| Compound | Symmetry | Case | Method | Remark | Result |
|---|---|---|---|---|---|
| potassium sodium barium oxide (K5Na13Ba9O18) | P31m | - | ML-r2SCAN+rVV10 | - | ΔE_f -1.95 eV atom⁻¹ |
| AgSr3O3F | I-43m | - | ML-GGA-PBEsol | - | predicted energy band gap 1.79 eV |
| KCu4AsS4 | P21 | O replacing As (O(As)) | ML-r2SCAN with HSE06 band edges | further charges may be stable | E(1-/0) - E_VBM 0.85 eV |
| CsBH9N4 | Pm | - | ML-r2SCAN+rVV10 | - | electron effective mass 0.68 m₀ |
| In0.125Al0.375Ga0.5N/Al0.5625Ga0.4375N on GaN(10−10) | - | - | ML-HSE06 + spin-orbit coupling | this method failed a lab check | CBM of the second layer relative to the first layer 0.53 eV |
| magnesium cadmium germanide (MgCdGe) | R32 | - | ML-r²SCAN | - | ΔE_f -0.06 eV atom⁻¹ |
| K9CrAs3Se14 | Pmn21 | - | ML-evGW0 | - | predicted energy band gap 2.39 eV |
| intermetallic Sc13Cu3 | Amm2 | - | ML-r²SCAN | - | plasma energy ħω_p 1.45 eV |
| ordered Cd0.5Zn0.5Se | Cm | - | ML-r2SCAN and r2SCAN+rVV10 | - | static k value 9.7 |
| Ge | Im-3m | dilute Ru solute | ML-r²SCAN | - | solution energy referenced to the solute's elemental chemical potential 0.33 eV |
| Mg6CaSn | P4/mmm | - | ML-r²SCAN | - | plasma energy ħω_p 5.32 eV |
| RhGa on 3C-SiC(110) | - | - | ML-r²SCAN | - | interfacial energy 1.72 J/m^2 |
| PH13C10N6O7 | P21 | - | ML-HSE06 | - | predicted energy band gap 3.83 eV |
| UTe4Br5 | R-3 | - | ML-DD-r2SCANH with spin-orbit coupling | - | predicted energy band gap 2.00 eV |
| intermetallic La12HfIr4Au | R-3m | - | ML-r²SCAN | - | plasma energy ħω_p 2.09 eV |
| amorphous GeSbS (atomic ratio Ge:Sb:S = 19:39:42) | - | - | ML-r2SCAN+rVV10 | a learned potential made the glass | formation energy relative to the pure elements -0.10 eV atom⁻¹ |